1. H2Mo2O7 (Cmc21), (221) surface: ML-DFT-r2SCAN ionization potential 8.10 eV
2. (NO)(B2F7) (P1): ML-DFT-HSE06 estimated electronic band gap 4.92 eV
3. rhombohedral MnGeF$_{6}$ (R$\bar{3}$, No. 148): ML-r²SCAN+U hole eff. mass 10.9 m₀
4. orthorhombic TbMgB$_{4}$ (Cmmm, No. 65), (001) surface: ML-DFT-r2SCAN WF 3.28 eV
5. orthorhombic ZnInAlO$_{4}$ (Imma, No. 74): ML-DFT-r2SCAN (remark: without LO-TO splitting) highest-frequency Γ mode without LO–TO splitting 689 cm⁻¹
6. glassy Te$_{0.52}$Nb$_{0.38}$Zr$_{0.1}$O$_{2.19}$: ML-r²SCAN+rVV10 (remark: a learned potential made the glass) formation energy per atom (E$_{form}$) -2.06 eV per atom
7. tetragonal Cs$_{2}$HgSiTe$_{4}$ (I$\bar{4}$2m, No. 121): ML-r²SCAN+rVV10 hole eff. mass 0.96 m₀
8. orthorhombic SrY$_{2}$PO$_{2}$N$_{3}$ (Fmm2, No. 42): ML-DFT-r2SCAN (remark: without LO-TO splitting) highest-frequency Γ mode without LO–TO splitting 975 cm⁻¹
9. AlSb/In0.4375Al0.4375Ga0.125As on InP(001): ML-HSE06+SOC (remark: this method failed a lab check) band offset CBM(second layer) − CBM(first layer) -0.45 eV
10. AuGa/GaSb(110) Schottky junction: ML-r²SCAN with HSE06 band edges (remark: this method failed a lab check) E$_{c}$ − E$_{F}$ at the interface 0.48 eV
11. orthorhombic La$_{2}$CdO$_{4}$ (Pnma, No. 62): ML-DFT-r2SCAN electronic contribution to the dielectric constant from r2SCAN 4.12
12. YScO$_{3}$/LaSc$_{0.75}$Y$_{0.25}$O$_{3}$ heterojunction on a (001) KTaO$_{3}$ substrate: an ML model of a dielectric-dependent hybrid+SOC (remark: this method failed a lab check) band offset VBM(first layer) − VBM(second layer) -0.02 eV